{"compound": "AgC6F5", "space_group": "Cmcm", "system": "H interstitial defect, under the most favorable growth conditions for the defect", "method": "ML-r2SCAN+rVV10 with HSE06 band edges", "remark": "further charges may be stable", "formation energy with Fermi level at valence band top (charge -1) [eV]": 4.05}